Machine-learning estimates, not calculations

| Compound | Functional | Remark | Work of separation [J/m²] |
|---|---|---|---|
| hexagonal Ti(10-10) deposited on cubic LaH2(111) | estimated r2SCAN+rVV10 | - | 2.15 |
| tetragonal TlInSe2(110) deposited on orthorhombic LaGaO3(001) | estimated r2SCAN+rVV10 | - | 0.65 |
| P63/mmc Cd(10-10) on Pnma BaCl2(001) | estimated r2SCAN+rVV10 | this method failed a lab check: work of separation | 0.36 |
| C49 ZrSi2(010) deposited on TaN(10-11) [P-62m] | estimated r2SCAN+rVV10 | - | 3.54 |
| tetragonal Mo3B2(201) deposited on tetragonal ThOTe(001) | estimated r2SCAN+rVV10 | this method failed a lab check: work of separation | 0.92 |
| Pnma SrRuO3(100) on Fm-3m Rb2Se(110) | estimated r2SCAN+rVV10 | this method failed a lab check: work of separation | 1.1 |
| orthorhombic SrRuO3(010) deposited on bcc Na(100) | estimated r2SCAN+rVV10 | - | 2.43 |
| hexagonal Ta5N6(0001) deposited on CsCl-type TbZn(110) | estimated r2SCAN+rVV10 | - | 2.92 |
| P42/mnm MoO2(100) on Pm-3m PaIr3(110) | estimated r2SCAN+rVV10 | - | 2.26 |
| AuCu3-type TmIn3(110) deposited on rocksaline MgMoN2(0001) | estimated r2SCAN+rVV10 | this method failed a lab check: work of separation | 1.89 |
| Hf(0001)/Ti-terminated Ti2AlN(0001) (211 MAX type) interface | estimated r2SCAN+rVV10 | this method has passed no lab check, and failed one on pairs that react | 4.43 |
| rhombohedral AgScO2(0001) deposited on orthorhombic BaH2(001) | estimated r2SCAN+rVV10 | - | 2.34 |
| Pnnm OsSb2(110) on P-4m2 CdZnTe2(112) [zincblende (110)] | estimated r2SCAN+rVV10 | - | 0.54 |
| fcc Ni(110) deposited on tetragonal AgLaOS(001) | estimated r2SCAN+rVV10 | this method failed a lab check: work of separation | 2.33 |
| tetragonal V8N(100) deposited on cubic NiMnSb(100) | estimated r2SCAN+rVV10 | - | 4.18 |
| CsCl-type LiTl(100) deposited on rhombohedral LaAlO3(10-14) | estimated r2SCAN+rVV10 | this method failed a lab check: work of separation | 1.09 |
| Cu3Au-type PaIr3(110) deposited on fcc Rh(111) | estimated r2SCAN+rVV10 | - | 4.6 |
| B2 TiRe(100) deposited on rhombohedral Sb2Te3(0001) | estimated r2SCAN+rVV10 | this method failed a lab check: work of separation | 2.46 |
| CoAl(110)/Nb2C(0001) (anti-CdI2 type) interface | estimated r2SCAN+rVV10 | this method has passed no lab check, and failed one on pairs that react | 4.81 |
| Fm-3m NiSi2(111) on Im-3m Ta(110) | estimated r2SCAN+rVV10 | - | 3.9 |
| hexagonal MnTe(10-10) deposited on monoclinic BiSe2(10-1) | estimated r2SCAN+rVV10 | - | 0.86 |
| hexagonal Ru(0001) deposited on tetragonal MgH2(101) | estimated r2SCAN+rVV10 | this method failed a lab check: work of separation | 2.39 |
| I4mm BaSrTi2O6(110) [perovskite (100)] on R-3 CaSnO3(10-14) | estimated r2SCAN+rVV10 | - | 1.35 |
| B2 HoRh(100) deposited on hexagonal LaGa2(10-12) | estimated r2SCAN+rVV10 | - | 3.35 |
| tetragonal TeO2(110) deposited on orthorhombic YF3(101) | estimated r2SCAN+rVV10 | - | 0.41 |
| δ-Ni2Si(101) deposited on tetragonal MgSiAs2(110) | estimated r2SCAN+rVV10 | this method failed a lab check: work of separation | 2.08 |
| P63/mmc MnSb(10-10) on Pm-3m CoAl(110) | estimated r2SCAN+rVV10 | - | 2.57 |
| Fd-3m ScNi2(110) on P63/mmc Er(0001) | estimated r2SCAN+rVV10 | - | 3.55 |
| cubic TiIr3(110) deposited on half-Heusler HoAuSn(110) | estimated r2SCAN+rVV10 | this method failed a lab check: work of separation | 3.73 |
| orthorhombic Pd2B(010) deposited on rhombohedral YOF(0001) | estimated r2SCAN+rVV10 | this method failed a lab check: work of separation | 0.52 |
| Pm-3m YZn(100) on Pm-3m PdCu3(110) | estimated r2SCAN+rVV10 | - | 4.05 |
| orthorhombic TcP3(100) deposited on hexagonal GaN(10-10) | estimated r2SCAN+rVV10 | - | 2.44 |